# Surrogate-model predictions for known or invented materials

Q: What does ML-r²SCAN give for Tl$_2$Mg$_2$Ti [I4/mmm]?
A: The L* is 83.5.

Task: estimate the ML-r²SCAN result for La2AcHg [P4/mmm].
Answer: interband contribution to ε$_2$ at 3 eV 7.35

Q: What does ML-r2SCAN shifted to the HSE06 gap give for BaNdInO$_4$ [P2$_1$/c]?
A: The direct absorption onset at α = 1 μm⁻¹ is 4.69 eV.

Q: What does ML-r²SCAN give for YMg2Si2 [P-421m]?
A: The interband contribution to ε$_2$ at 0.75 eV is 21.9.